Estimated by a model fitted to DFT

cubic BaO (100)/hexagonal PbI₂ (0001) [4H polytype] by surrogate r²SCAN+rVV10 -> ideal work of separation (W_sep) 0.2 J m⁻²